| Formula | Symmetry | Theory | Remark | Result |
|---|---|---|---|---|
| In0.5Al0.1875Ga0.3125As/InP heterojunction on Ge(110) | - | ML-HSE06 + SOC | this method failed a lab check | barrier height for holes going from the first layer to the second layer 0.36 eV |
| La2AsTe | #194 | ML-PBEsol | - | bulk resistivity at room temperature 31.4 μΩ·cm |